Q: What does ML-r2SCAN+U give for V2GaCu7Bi12O26 (#99) (remark: without LO-TO splitting)?
A: The maximum zone-center phonon frequency (no LO-TO splitting) is 738 1/cm.

Q: What does ML-r2SCAN+U give for MnBaO3 (#161) (remark: without LO-TO splitting)?
A: The maximum zone-center phonon frequency (no LO-TO splitting) is 710 1/cm.

Task: estimate the ML-r2SCAN+U result for ZnMo2(P2O7)2 (#2) (remark: without LO-TO splitting).
Answer: maximum zone-center phonon frequency (no LO-TO splitting) 1256 1/cm

Task: estimate the ML-DFT-r2SCAN result for ordered Zn0.75Mg0.25O (#121) (remark: without LO-TO splitting).
Answer: maximum zone-center phonon frequency (no LO-TO splitting) 546 1/cm